Machine-learning estimates, not calculations

According to estimated hybrid DFT (HSE06), Nb migration by the interstitial mechanism in SiO2 (P3221) (α-quartz, charge +2) has a migration barrier of 0.66 eV.
According to ML-estimated DFT (r2SCAN), Cr migration by the interstitial mechanism in HfO2 (P21/c) (monoclinic, charge +2) has a migration barrier of 2.96 eV.
At the surrogate hybrid DFT (HSE06) level, interstitial Y (Y_i) diffusion in diamond-cubic Ge (Fd-3m, No. 227) (singly positive) shows a migration barrier of 1.47 eV.
According to ML-DFT (r2SCAN), Co migration by the interstitial mechanism in Cu2O (Pn-3m) (cuprite, charge 0) has a migration barrier of 0.31 eV.
According to surrogate DFT (r2SCAN), interstitial Pt (Pt_i) diffusion in zinc-blende CdTe (F-43m, No. 216) (net charge 0) has a migration barrier of 0.67 eV.
According to ML-predicted DFT (r2SCAN), vacancy-assisted diffusion of substitutional K on Al sites in θ-Al2O3 (C2/m, No. 12) (net charge -5) has a migration barrier of 2.84 eV.